Estimates, from a fitted model

Columns: ML-estimated enthalpy of formation from the elements [eV atom⁻¹]; ML-estimated Debye temperature [kelvin]; ML-estimated thermal expansion coefficient [10⁻⁶/K]; ML-estimated bulk modulus [GPa]
Cs3Sb6AsO19: -1.7 350 8.7 90
cubic Br6CeNaRb2 [Fm-3m]: -2.1 150 28.3 16
GaPbLa3S7: -1.8 260 12.0 58
Sr4In6S13: -1.4 250 12.0 46
Co2PF: -1.1 400 12.9 150
TbB3: -0.60 640 7.3 160
CsO3: -0.68 150 39.8 16
ErK: 0.13 120 31.5 11
Co2TiB: -0.58 580 8.6 240
Tb3Ba8Si2Sb3P8: -1.2 230 12.5 44
BiS0.6Se0.4F: -1.3 190 18.5 46
NdAsS4: -1.1 260 12.4 42
rhombohedral NiSiO3 [R-3c]: -2.4 710 9.4 170
Ga4GdClO7: -2.5 400 7.2 110
In2Zn3K6F18: -2.9 360 16.9 59
Mg24Yb5: -0.08 300 20.8 35